A fitted model's guesses for possibly hypothetical materials (not calculations)

Q: What does ML-r²SCAN give for SiO2/HfO2 (amorphous, oxide dipole layer with Mg/Ti = 50/50) (remark: a learned potential made the glass; this method failed a lab check; the HfO2 is largely crystalline)?
A: The V_th shift is -0.180 V.